Crystal & Symmetry & Functional & Average electron effective mass [mₑ] \\
\hline
Zn12Sb2AsP3I6 & P21 & ML-r²SCAN+rVV10 & 0.205 \\
Ta$_3$SeI$_3$Br$_4$ & P3m1 & ML-r²SCAN+rVV10 & 2.15 \\
K$_4$MgBr$_3$F$_3$ & R$\bar{3}$c & ML-r²SCAN+rVV10 & 0.43 \\
Rb$_2$Ge$_3$P$_3$ & C2/m & ML-r²SCAN+rVV10 & 0.75 \\
K$_2$LiFeCl$_6$ & Fm$\bar{3}$m & ML-r²SCAN+U & 6.1 \\
LuTa$_2$O$_6$F & Imma & ML-r2SCAN & 0.86 \\
Tl$_{10}$Hg$_9$Au$_2$Br$_{32}$ & C2/m & ML-r²SCAN+rVV10 & 2.8 \\
KGe3AsP2 & Pmc21 & ML-r²SCAN+rVV10 & 0.40 \\
Ac$_2$Sc$_2$NbPdO$_{12}$ & P312 & ML-r2SCAN & 13.2 \\
BaSr3OTe3 & P4/nmm & ML-r2SCAN & 0.39 \\
Na$_4$ZnSb$_2$ & R$\bar{3}$m & ML-r²SCAN+rVV10 & 0.30 \\
CsH$_3$PO$_3$F & P2$_1$/c & ML-r²SCAN+rVV10 & 0.92 \\
Zr$_3$BN$_5$ & P2$_1$/c & ML-r2SCAN & 1.05 \\
YBi3O6 & Ia-3 & ML-r²SCAN+U & 0.93 \\
RbK2Mg2Cl7 & I4/mmm & ML-r²SCAN+rVV10 & 0.45 \\
Rb$_2$Pb$_3$Br$_8$ & C2/m & ML-r²SCAN+rVV10 & 0.66 \\
Nb$_3$SeICl$_6$ & P3m1 & ML-r²SCAN+rVV10 & 3.6 \\
Sr$_2$AlGeAs & P2$_1$/m & ML-r²SCAN+rVV10 & 0.44 \\
CaGa$_2$AlON$_3$ & R3m & ML-r2SCAN & 0.266 \\
V6O7F5 & P1 & ML-r²SCAN+U & 5.5 \\
Cd2I3Br & Pmm2 & ML-r²SCAN+rVV10 & 0.28 \\
CsMg$_2$Tl$_2$F$_{11}$ & P$\bar{3}$1m & ML-r2SCAN & 0.89 \\
BiMgScSe$_4$ & P2/m & ML-r²SCAN+rVV10 & 0.54 \\
Rb2Li4Co4AgO9 & C2 & ML-r²SCAN+U & 17.6 \\
As$_5$H$_9$SnO & P2$_1$/c & ML-r²SCAN+rVV10 & 0.75 \\
K2RbInCl6 & R3 & ML-r²SCAN+rVV10 & 0.88 \\
Mg$_4$O$_3$(OH)$_2$ & P$\bar{3}$m1 & ML-r²SCAN+rVV10 & 0.48 \\
ordered Hf$_{0.5}$Zr$_{0.5}$NCl & R$\bar{3}$ & ML-r²SCAN+rVV10 & 1.06 \\
Na$_4$AuHCl$_2$ & P2/m & ML-r²SCAN+rVV10 & 0.48 \\
Na$_2$CuF$_5$ & P4/mmm & ML-r²SCAN+U & 2.13 \\
TlBi$_3$O$_6$(WO$_3$)$_2$ & P6$_3$ & ML-r²SCAN+rVV10 & 1.97 \\
ordered Cs$_{0.5}$K$_{0.5}$Se$_{0.5}$S$_{0.5}$ & P3m1 & ML-r²SCAN+rVV10 & 0.46 \\